Estimates, from a fitted model

Table. ML-estimated band-gap energy [electron volts].
In₃NiBS₇, 1.70
Ag₂Cd₃S₀.₂₅Se₃.₇₅, 1.28
NaCrCu₂O₆ (C2/c), 1.64
Hf₀.₅₉SrP₀.₄₁O₃, 5.60
Pr₂Hf₀.₇₆Zr₁.₂₄O₇, 4.60
LiGeIrW₂O₁₀, 2.32
Al₂FeS₃.₈₄Se₀.₁₆, 1.97
Cu₀.₀₈Cd₀.₉₂Cl₂, 3.97
Sr₃V₂(TeO₄)₄, 2.92
SrY₂S₄, 3.04
GdScZn₂Te₅, 0.80
FeS₃Sn (Cmcm), 1.00
Zn0.88Sr0.12Te (P63mc), 2.13
LaPO₃, 5.44
Ba₀.₈₁Ca₀.₁₉TiO₃, 3.37
Lu₀.₄Ho₀.₆VO₄, 3.67
Rh₀.₃Er₀.₇I₃, 1.88
Cs₂Te₀.₉S₀.₁Br₆, 2.17
BaV₂Cl₂, 1.37
Al₀.₈₅Ga₀.₁₅As₀.₁₉Sb₀.₈₁, 1.43
CeScS₃, 1.31
CrLa2Cl2O11, 3.51
K0.06Na0.94S6InP2, 2.63
Yb₁.₉Er₀.₁Mn₂O₇, 1.95
Mo₀.₉₄Nb₀.₀₆Se₂, 1.44
ZrRbTlS3, 1.79
Cs3Ag4B7O14, 3.43
SrSi2O5, 6.92
CsAg2Br3, 3.57
Dy₂SeO₁.₉₉S₀.₀₁, 3.48
BeS₀.₆O₀.₄, 5.14
La₀.₈₅Gd₀.₁₅VI₅O₁₆, 3.28